These notes report only estimates from a machine-learned model of what the named methods would give, not calculations or measurements. Some random noise has been added.

The ML-HSE06 functional places the binding energy (positive if they attract) (between neutral defects) for Cu on Si's site next to O on Ge's site in zinc-blende SiGe (F-43m, an ordered alloy) at 1.8 eV.
What does ML-HSE06 give for the binding energy (positive if they attract) (between neutral defects) of the Al–O complex (Al_{i}–O_{i}) in zinc blende Si0.5Ge0.5 (ordered alloy)? about 1.33 eV.
For the Fe$_{i}$–Hf$_{Ge}$ center in α-Ge, we find the ML-HSE06 binding energy (positive if they attract) (between neutral defects) to be 1.0 eV.
As for vanadium on Ge's site next to Y on Ge's site in diamond-cubic Ge (Fd-3m), the Eb for neutral pair from neutral constituents (> 0 is attractive) with ML-HSE06 comes out at about 2.3 eV.
